Learned estimates of DFT results for materials that may not exist (not simulated directly):

## bilayer BiCl(OH)2 (group 62)
ML-r²SCAN+rVV10 results
remark: this method failed a lab check
work of adhesion (W<sub>ad</sub>): 0.64 J/m2

## K3Y2BiSe6 (C2/m)
ML-r²SCAN+rVV10 results
effective mass (holes): 1.4 mₑ

## In<sub>3</sub>Mg<sub>2</sub>Sr<sub>3</sub> (Cmcm)
ML-r2SCAN results
E<sub>form</sub>: -0.4 eV atom⁻¹

## Br<sub>44</sub>Ca<sub>7</sub>MoPa<sub>4</sub> (P1)
ML-HSE06 results
predicted band-gap energy: 1.6 eV

## Cl<sub>6</sub>PdZn<sub>2</sub> (C2/m)
ML-r²SCAN+U+rVV10 results
electron effective mass: 6 mₑ

## Ge<sub>7</sub>O<sub>16</sub>Ti (Cmmm)
ML-HSE06 results
predicted band-gap energy: 3.8 eV

## InSi2Pd3Pt6 (P63/mmc)
ML-r2SCAN results
orientation-averaged linear expansion coefficient α(300 K): 10 ppm/K

## NaTa<sub>0.25</sub>Sb<sub>0.75</sub>O<sub>3</sub>–K<sub>0.5</sub>Ag<sub>0.5</sub>TaO<sub>3</sub> heterointerface, coherently strained to (001)-oriented AgSbO<sub>3</sub>
an ML model of a dielectric-dependent hybrid with spin–orbit coupling results
remark: this method failed a lab check
valence band offset ΔE<sub>v</sub> (positive if lower in K<sub>0.5</sub>Ag<sub>0.5</sub>TaO<sub>3</sub>): -0.9 eV

## Zr4ScAu5 (P4/mmm)
ML-r2SCAN results
predicted band-gap energy: 0.0 eV

## Ge<sub>3</sub>Hf<sub>2</sub>Ti (P4<sub>3</sub>32)
ML-r2SCAN results
E<sub>form</sub>: -0.6 eV atom⁻¹

## B<sub>4</sub>Cu<sub>3</sub>O<sub>11</sub>Pb<sub>2</sub> (P2/c)
ML-r2SCAN results
effective mass (holes): 10 mₑ

## amorphous SiO<sub>2</sub> with a Ni<sub>3</sub>V overlayer
ML-r2SCAN results
remark: a learned potential made the glass; this method failed a lab check
gate electrode EWF: 4.3 eV

## amorphous Fe90B5P5
ML-r2SCAN results
remark: a learned potential made the glass
formation energy: 0.0 eV atom⁻¹

## monolayer SnSe on a ZrN(100) electrode
ML-r²SCAN+rVV10 with HSE06 band edges results
remark: this method failed a lab check
electron barrier height: 0.2 eV

## Ba2SiGeSe8 (Ama2)
ML-r2SCAN results
ion-clamped dielectric constant (r²SCAN): 6.0

## Hf3Si3Ir7Ru4 (Cmcm)
ML-r2SCAN results
free-carrier plasma frequency: 2.6 eV

## tetragonal SrWO<sub>4</sub>(112)/tetragonal BaTiO<sub>3</sub>(100) heterointerface
ML-r²SCAN+rVV10 with HSE06 band edges results
valence band offset ΔE<sub>v</sub> (positive if lower in BaTiO<sub>3</sub>): -1.3 eV

## magnesium tin nitride (MgSnN<sub>2</sub>) (P4<sub>1</sub>2<sub>1</sub>2), (101) surface
ML-r2SCAN results
ionization potential (IP): 4.8 eV

## Ca2Si7Ag3P4 (Cmc21)
ML-r2SCAN results
rigidity modulus: 39 GPa

## amorphous W–Zr–Al–B–O (19.6 at.% W, 3.3 at.% Zr, 2.8 at.% Al, 1.9 at.% B and 72.4 at.% O)
ML-r²SCAN with HSE06's shift results
remark: a learned potential made the glass; this method failed a lab check
predicted Tauc gap: 4.1 eV

## La0.5Bi0.5InO3/SrZr0.75Sn0.25O3 on SrZr0.25Sn0.75O3(001)
an ML model of a dielectric-dependent hybrid with spin–orbit coupling results
remark: this method failed a lab check
conduction band offset ΔE<sub>c</sub> (positive if lower in La<sub>0.5</sub>Bi<sub>0.5</sub>InO<sub>3</sub>): 1.1 eV

## Ga<sub>4</sub>Mg<sub>2</sub>Sc<sub>3</sub> (C2/m)
ML-r2SCAN results
free-carrier plasma frequency: 3.4 eV

## WRh<sub>3</sub>/Si(110) contact
ML-r²SCAN with HSE06 band edges results
remark: this method failed a lab check
electron barrier height: 0.6 eV

## amorphous Si76Nb13W11 oxynitride with 46% N
ML-r²SCAN+rVV10 results
remark: a learned potential made the glass
formation energy: -1.9 eV atom⁻¹